Machine-learning estimates, not calculations

Task: estimate the ML-predicted HSE06 result for a nearest-neighbor pair of C replacing an O atom and B on the Sn site in α-SnO.
Answer: binding energy for all-neutral constituents 0.76 eV